At the ML-r2SCAN, quasi-harmonic to first order level, Ga₄Ti₂Zr (space group I4/mmm, No. 139) shows an αV/3 at 300 K (r2SCAN) of 11 ×10⁻⁶ K⁻¹.

At the ML-r2SCAN, quasi-harmonic to first order level, ScSbO4 (space group Cmmm) shows an αV/3 at 300 K (r2SCAN) of 4 ×10⁻⁶ K⁻¹.

According to ML-r2SCAN, quasi-harmonic to first order, SbAs₈P₇ (space group R3̄m, No. 166) has an αV/3 at 300 K (r2SCAN) of 13 ×10⁻⁶ K⁻¹.

According to ML-r2SCAN, quasi-harmonic to first order, Y13Si6NSe6 (space group Pma2) has an αV/3 at 300 K (r2SCAN) of 10 ×10⁻⁶ K⁻¹.

According to ML-r2SCAN+rVV10, quasi-harmonic to first order, Al2Po2Se (space group Imm2) has an αV/3 at 300 K (r2SCAN) of 9 ×10⁻⁶ K⁻¹.

According to ML-r2SCAN+rVV10, Ge₂TeS (space group Pm, No. 6) has a direction-averaged coefficient of linear thermal expansion (CLTE) at 300 K of 13 ×10⁻⁶ K⁻¹.

At the ML-DFT-r2SCAN level, Ca₃Si₆Ir₆W (space group P6₃/mmc, No. 194) shows a direction-averaged coefficient of linear thermal expansion (CLTE) at 300 K of 8 ×10⁻⁶ K⁻¹.

At the ML-r2SCAN, quasi-harmonic to first order level, Sc7Si8Se (space group P3m1) shows an αV/3 at 300 K (r2SCAN) of 10 ×10⁻⁶ K⁻¹.

At the ML-r2SCAN, quasi-harmonic to first order level, BiAsO4 (space group I41/amd) shows an αV/3 at 300 K (r2SCAN) of 7 ×10⁻⁶ K⁻¹.

At the ML-r2SCAN, quasi-harmonic to first order level, Ir₆WMg₅ (space group Immm, No. 71) shows an αV/3 at 300 K (r2SCAN) of 9 ×10⁻⁶ K⁻¹.

According to ML-r2SCAN, quasi-harmonic to first order, Zn₃Pr₂ (space group Cmcm, No. 63) has an αV/3 at 300 K (r2SCAN) of 16 ×10⁻⁶ K⁻¹.

According to ML-r2SCAN+rVV10, AlIn₇Sb₈ (space group P4/mmm, No. 123) has a direction-averaged coefficient of linear thermal expansion (CLTE) at 300 K of 7 ×10⁻⁶ K⁻¹.